Read every value below as a machine-learned estimate of what the stated method would give, not as a calculation or measurement. Some random noise has been added.

The surrogate HSE data give the interstitial-to-cluster binding energy for the defect in diamond cubic Si (Fd-3m) made by adding one H atom in an interstitial position to the vacancy-centred N4V cluster (remark: all defects neutral) as 1.4 eV.
Turning to a substitutional selenium dopant complexed with a gold interstitial defect in germanium (Ge), the surrogate HSE binding energy of the complex (positive if bound) for neutral pair from neutral constituents amounts to about 1.6 eV.
The table lists the surrogate HSE binding energy (positive if they attract) (between neutral defects) for As on Si's site next to Hf on Ge's site in zinc-blende SiGe (F-43m, an ordered alloy) as 1.2 eV.
The surrogate HSE functional places the E<sub>bind</sub> (positive = bound) for neutral defects for a Ba–F defect pair (Ba<sub>Ge</sub>–F<sub>Ge</sub>) in zinc-blende Si<sub>0.5</sub>Ge<sub>0.5</sub> (F-43m, No. 216, compositionally ordered alloy) at 2.7 eV.
In this work, the pairing energy for neutral defects (positive means attraction) for the Sr–Ru complex (Sr_{Ge}–Ru_{Ge}) in zinc-blende SiGe (an ordered alloy) at the surrogate HSE level is 0.9 eV.
Checked the surrogate HSE complex binding energy (energy released on pairing) for neutral defects for the niobium-silver pair (Nb_Ge–Ag_Ge) in α-germanium and got 1.5 eV.
As for Cl on Ge's site next to Mo on Ge's site in diamond-cubic Ge (Fd-3m), the pairing energy (neutral pair from neutral constituents, energy released on pairing) with surrogate HSE comes out at about 1.99 eV.
In this work, the E_b for neutral pair from neutral constituents (positive = bound) for the carbon–gallium complex (Cᵢ–Ga(Ge)) in germanium at the surrogate HSE level is 0.91 eV.
For a system consisting of substitutional chlorine adjacent to substitutional calcium (Cl_{Ge}–Ca_{Ge}) in diamond-cubic germanium, the surrogate HSE Eb (neutral defects, positive if bound) is 3.08 eV.
When N on Si's site next to interstitial Cu in diamond cubic Si (Fd-3m) is treated with surrogate HSE, the complex binding energy (isolated defects minus complex) for neutral defects is about 1.13 eV.
Within the surrogate HSE approximation, the association energy (neutral pair from neutral constituents, > 0 is attractive) for Ge-site Co paired with a Nb interstitial defect in zinc blende SiGe (an ordered alloy) takes the value 1.9 eV.
Applied to a molybdenum interstitial defect neighboring a zinc interstitial defect (Mo$_{\mathrm{i}}$–Zn$_{\mathrm{i}}$) in Si (silicon), surrogate HSE gives the binding energy (positive if they attract) (between neutral defects) as 0.7 eV.
The table lists the surrogate HSE E_bind (energy cost of separating the pair) for neutral pair from neutral constituents for a nearest-neighbor Cr_{Ge}–Ni_{i} pair in zinc-blende SiGe (F-43m, No. 216, atomically ordered alloy) as about 1.7 eV.
We report the surrogate HSE E_bind for neutral defects (isolated defects minus complex) for the S_{Si}–Nb_{i} complex in zinc blende Si0.5Ge0.5 (alloy with ordered site occupancy) as 1.3 eV.
As for the (Ca_{Si}–Ba_{Ge}) defect complex in zinc blende SiGe (F-43m, No. 216, alloy with ordered site occupancy), the pairing energy (neutral defects, positive = bound) with surrogate HSE comes out at 2.14 eV.
